Estimates for ideal, clean interfaces

surrogate r2SCAN+rVV10 predicts that the bcc Nb(100)/cubic BP(110) interface (remark: this method failed a lab check: work of separation) has an ideal work of separation (W$_{sep}$) of 3.3 J m⁻².
surrogate r2SCAN+rVV10 gives P63/mmc La(0001) on Fm-3m ZrO2(111) (remark: this method failed a lab check: work of separation) an ideal work of separation (W$_{sep}$) of 1.62 J m⁻².
surrogate r2SCAN+rVV10 predicts that I4mm BaSrTi2O6(110) [perovskite (100)] on P21/m HfSe3(001) has an ideal work of separation (W$_{sep}$) of 0.55 J m⁻².
surrogate r2SCAN+rVV10 gives the fcc Co(111)/C40 TaGe$_{2}$(0001) interface an ideal work of separation (W$_{sep}$) of 3.78 J m⁻².
surrogate r2SCAN+rVV10 predicts that the hexagonal ScTe(10$\bar{1}$0)/rhombohedral Sr$_{2}$NI(0001) interface (remark: this method failed a lab check: work of separation) has an ideal work of separation (W$_{sep}$) of 0.56 J m⁻².
surrogate r2SCAN+rVV10 predicts that the α-Ga(111)/orthorhombic Cu$_{2}$SnTe$_{3}$(010) interface has an ideal work of separation (W$_{sep}$) of 0.86 J m⁻².
surrogate r2SCAN+rVV10 gives a Ce(001)/TiAl-terminated Ti$_{3}$AlN(111) stack (remark: this method has passed no lab check, and failed one on pairs that react) a separation work of 2.82 J m⁻².
surrogate r2SCAN+rVV10 gives the orthorhombic YCuS$_{2}$(100)/PbFCl-type CaHBr(001) interface an ideal work of separation (W$_{sep}$) of 0.28 J m⁻².
surrogate r2SCAN+rVV10 gives P63/mmc La(0001) on Pnma Ca3SiO(110) (remark: this method failed a lab check: work of separation) an ideal work of separation (W$_{sep}$) of 1.37 J m⁻².
surrogate r2SCAN+rVV10 predicts that the CrB-type NiB(010)/fcc Ag(111) interface has an ideal work of separation (W$_{sep}$) of 2.25 J m⁻².
surrogate r2SCAN+rVV10 gives a La(111)/LaGaO$_{3}$(010) stack (remark: this method failed a lab check: a work of adhesion's change between two substrates) a separation work of 3.44 J m⁻².
surrogate r2SCAN+rVV10 predicts that Fm-3m Cu(111) on Ccce AuSn4(010) has an ideal work of separation (W$_{sep}$) of 1.9 J m⁻².
surrogate r2SCAN+rVV10 predicts that the rock-salt InTe(100)/cubic HoTl(100) interface has an ideal work of separation (W$_{sep}$) of 2.07 J m⁻².
surrogate r2SCAN+rVV10 predicts that the tetragonal Sn(110)/cubic V$_{3}$Sb(110) interface has an ideal work of separation (W$_{sep}$) of 3.7 J m⁻².
surrogate r2SCAN+rVV10 gives the trigonal CaMg$_{2}$As$_{2}$(10$\bar{1}$1)/monoclinic TiS$_{3}$(001) interface an ideal work of separation (W$_{sep}$) of 0.5 J m⁻².
surrogate r2SCAN+rVV10 predicts that the orthorhombic NbB(010)/orthorhombic FeAl$_{6}$(001) interface has an ideal work of separation (W$_{sep}$) of 4.13 J m⁻².